{"formula": "Y3ScTe4(1 0 0) surface", "sg": "Cmmm", "xc": "ML-r²SCAN+rVV10", "surface energy [J/m²]": 0.6}
{"formula": "NbW2ZnO(1 0 1) surface", "sg": "P4/nmm", "xc": "ML-DFT-PBEsol", "surface energy [J/m²]": 2.3}
{"formula": "Zr4Al8ZnSn3(1 2 1) surface", "sg": "P4/m", "xc": "ML-DFT-r2SCAN", "surface energy [J/m²]": 1.2}
{"formula": "ZrGe7F32(1 1 0) surface", "sg": "I-43m", "xc": "ML-DFT-r2SCAN", "surface energy [J/m²]": 0.1}